Output of a DFT surrogate for materials that may not exist:

Formula & Method & Remark & Result \\
\hline
glassy NbO$_{0.495}$N$_{1.337}$ & ML-r²SCAN+rVV10 & a learned potential made the glass & density 5.1 g/cm³ \\
amorphous Si54Y37Al9 oxynitride with 10% N & ML-r2SCAN meta-GGA & a learned potential made the glass & formation energy -3.1 eV/atom \\
glassy Si$_{22}$Ge$_2$Te$_{48}$Se$_{28}$ & ML-r²SCAN+D3 & a learned potential made the glass & predicted gap without tail states 1.4 eV \\
6H-SiC(0001) contacted by TaPt$_3$ & ML-r2SCAN meta-GGA & - & interface energy 1.3 J/m² \\